Approximate values from a learned model for known or invented materials (not calculations)

Formula; Symmetry; Case; Functional; Remark; Result
BaTiV2O6; Cmc21, No. 36; -; ML-r2SCAN+U+rVV10 and HSE06; -; max. thickness-shear k² 3 %
Ti5Zn2Ru2Rh13; P4mm, No. 99; -; ML-DFT (r2SCAN); -; color coordinate L* 83
ScNbGaC; P-6m2, No. 187; -; ML-DFT (r2SCAN); -; lowest plasma frequency ω_p 1.4 eV
AlVO4; I-4; Tb on V's site, in the growth that favours it most; ML-r2SCAN with HSE06 band edges; further charges may be stable; charge-state +1 formation energy (E_F at the VB maximum) 3.4 eV
Ra4Ta4In3Ag3As3O29; P1, No. 1; -; ML-hybrid DFT (HSE06); -; predicted minimum direct band gap 1.7 eV
Tl4PdPtF8; C2/m, No. 12; -; ML-r2SCAN shifted to the HSE06 gap; -; predicted optical absorption onset relative to E_g 0.30 eV
SrK4Au5; P4/mmm, No. 123; -; ML-DFT (r2SCAN); probably metallic, and in good metals electrons carry most of the heat; minimum phonon thermal conductivity 0.30 W/m-K
BaIr2In; P-4m2; -; ML-DFT (r2SCAN); -; resistivity scaling figure of merit ρλ for the best axis 15 ×10⁻¹⁶ Ω m²